Properties predicted by machine learning for real and hypothetical materials (not calculations)

With ML-r2SCAN with HSE06 band edges, we obtain for a TaCr2/InAlAs2(110) stack (remark: this method failed a lab check) an electron Schottky barrier of 0.48 eV.